Machine-learning estimates, not calculations

## diamond-cubic Ge, substitutional boron on the germanium sublattice paired with interstitial sodium
ML-HSE06 results
defect-pair binding energy for B_Ge(-1) + Na_i(+1) → B_Ge–Na_i(0): 0.26 eV

## beta-Ga2O3 (space group C2/m), nearest-neighbour pair of one Sb atom in place of a host Ga atom and Si occupying one Ga site
ML-estimated HSE06 results
pair binding energy for a Fermi level at the conduction band's bottom: 0.13 eV

## zinc-blende GaAs (space group F-43m), single Mn atom replacing Ga as a nearest neighbour of the Ga-on-As substitution
ML-predicted HSE06 results
remark: shallow levels aren't counted
E(-1/-2) − E_VBM: 0.94 eV

## rhombohedral perovskite LaAlO3, nearest-neighbour configuration of one Ta atom in place of a host Al atom and Be substituting for Al
ML-HSE06 results
binding energy (positive if they attract) (Be_Al(-1) + Ta_Al(0) → Be_Al–Ta_Al(-1)): 0.23 eV

## rock-salt MgO, Be_Mg-Sr_Mg complex
surrogate HSE06 results
pair binding energy at total charge -1: 0.43 eV

## corundum (Al2O3), Cl on the O sublattice as a nearest neighbour of interstitial Cu
ML-estimated HSE06 results
pair binding energy at total charge +2: -0.01 eV

## wurtzite ZnO, extra Li atom between lattice sites paired with a single Zn vacancy at nearest-neighbour distance
surrogate HSE06 results
remark: shallow levels aren't counted
position of the 0/-1 level above the VBM: 0.41 eV

## diamond, one Li atom in an interstitial position and interstitial Li on neighbouring sites
estimated HSE06 results
fixed-charge binding energy (q = 0): 3.14 eV

## zinc-blende InP, complex of substitutional Ga on the P sublattice and a H interstitial
ML-predicted HSE06 results
remark: shallow levels aren't counted
0/-1 charge-state transition energy above the VBM: 0.76 eV

## TiN, B_Ti with a neighbouring V_Ti, rock-salt
ML-r2SCAN results
hopping barrier for long-range diffusion: 3.09 eV

## silicon, one O atom in an interstitial position in the first coordination shell of an extra Be atom between lattice sites
ML-HSE06 results
stabilization energy of the pair in Be_i(+2) + O_i(0) → Be_i–O_i(+2): 0.57 eV

## bixbyite In2O3, As_In substitution next to Mo replacing an In atom
estimated HSE06 results
binding energy at E_F = the host's own trapped hole's level: -1.49 eV

## CoSi2, Br_Co-V_Co pair, fluorite-type
surrogate r2SCAN results
migration enthalpy: 2.72 eV

## hexagonal La2O3 (space group P-3m1), vacancy of O next to interstitial vanadium (V, which isn't a vacancy)
estimated HSE06 results
E_bind (neutral defects, positive = bound): 0.77 eV

## 4H-SiC, N on the Si sublattice immediately neighbouring Mg substituting for Si
ML-HSE06 results
binding energy when E_F lies at mid-gap: 1.65 eV

## zinc-blende GaSb, As_Sb-Si_Sb complex
estimated HSE06 results
equilibrium binding energy at the valence band's top: -0.02 eV